These notes report only estimates from a machine-learned model of what the named methods would give, not calculations or measurements. Some random noise has been added.

Applied to the Ba_Mg substitutional defect directly beside the Mn_Mg substitutional defect in rock-salt MgO, estimated HSE06 gives the pair binding strength (energy by which the neutral pair lies below its separate neutral constituents) as 1.0 eV.
Within the estimated r2SCAN approximation, the dopant segregation energy for interstitial Mn at the boundary between Ge(001) and a film of PdGe (MnP type) (remark: an idealized interface) takes the value -2.0 eV.
Estimated HSE06 predicts the binding energy for Se at a site normally held by O immediately neighbouring Bi substituting for O in ZrSiO4 (remark: all defects neutral) to be about 1.08 eV.
Estimated r2SCAN | an interstitial Mo atom at the interface that Ge(001) forms with SrSi (remark: an idealized interface) | segregation energy (energy change on moving the dopant from inside the semiconductor to its most stable interface site) | -2.3 eV
The estimated HSE06 result for the pair binding energy (energy of the isolated neutral defects minus that of the neutral pair) of P on the O sublattice adjacent to Ru at an interstitial site in litharge-type SnO is 1.4 eV.
Entry for AgZn on Si(111) with one Sb atom in place of a host Si atom at the interface (remark: an idealized interface): estimated r2SCAN best-site segregation energy = about -1.3 eV.
[estimated r2SCAN] The work of separation (relaxed separated slabs minus the joined interface, per unit area, with the impurity on its preferred side) for the Ta(110)/fluorite-type CaF2(111) stack with 7.9 F atoms per square nanometre between the layers (remark: not checked against measurements) is 0.43 J/m².
The estimated HSE06 functional places the defect binding energy (pair and separate parts all uncharged, positive means bound) for the first-neighbour pair formed by an extra Ta atom between lattice sites and F on the N sublattice in bulk hexagonal BN at about 3.4 eV.
In this work, the binding energy for bulk 2H-WS2 with an interstitial Pd atom sitting right next to one Ag atom in an interstitial position (remark: all defects neutral) at the estimated HSE06 level is 0.85 eV.
For the Sn-on-Ge substitution at the junction of Fe and Ge(110) (remark: an idealized interface), estimated r2SCAN gives the interface segregation energy as -0.3 eV.
With exchange and correlation described by estimated r2SCAN, the relaxed work of separation for an interface holding H at an areal density of 4.8 nm^-2 between W(110) and TiC(001) (rock salt structure) (remark: not checked against measurements) is 3.0 J/m².
The relaxed interfacial work of separation for CaF2(111) (fluorite structure) coated with Co(0001), with Ti at 9.2 atoms per nm² at the boundary (remark: this method failed a lab check: a work of adhesion's change between two substrates), according to estimated r2SCAN+rVV10, is 0.9 J/m².
For C occupying one Si site at an interface site in the YRh2 (relaxed from COD 1537870)/Si(001) stack (remark: an idealized interface), the segregation energy (energy change on moving the dopant from inside the semiconductor to its most stable interface site) expected from estimated r2SCAN is about -1.29 eV.
